# Neural-network predictions for real and hypothetical materials (not simulated directly)

Crystal, Symmetry, Functional, Least unscreened plasma energy over polarisations [eV]
LaAuGa4, Cmcm, ML-DFT-r2SCAN, 4.04